These calculated values have been blurred a little, so none is exact

[approximate HSE06] 3C-SiC [F-43m], single Al atom replacing Si next to C at a site normally held by Si (remark: Al_Si(0) may not be converged): binding energy (positive if they attract) (between neutral defects) = -0.14 eV
[approximate r2SCAN] GaN [P63mc], Mo migration by the interstitial mechanism, wurtzite, charge +2, unpaired electrons: 2: migration barrier (within the (0 0 1) plane) = 1.61 eV
[approximate r2SCAN] Al2O3 [R-3c], interstitially diffusing In in charge state +3, corundum: energy barrier for diffusion (excluding formation) (in all three dimensions) = 3.65 eV
[approximate HSE06] monoclinic HfO2 [P21/c], Lu on the Hf sublattice and substitutional Lu on the Hf site side by side (remark: the host may rearrange around Lu_Hf–Lu_Hf(0)): binding energy for all-neutral constituents = 0.77 eV